Surrogate-model predictions

P63/mmc Ho(10-10) on P-62m Pd2Si(11-21) by ML-r2SCAN+rVV10 => work of separation 3.29 J/m²
Pm-3m HoRh(111) on I41/amd Mo2N(001) by ML-r2SCAN+rVV10 => work of separation 3.31 J/m²
Cu3Au(111)/fluorite-structured CeO2(110) stack by ML-r2SCAN+rVV10 (remark: this method failed a lab check: a work of adhesion's change between two substrates) => work of separation 1.18 J/m²
AuSn(0001) on top of SiO2(110) [I-42d] by ML-r2SCAN+rVV10 (remark: this method failed a lab check: work of separation) => work of separation 1.13 J/m²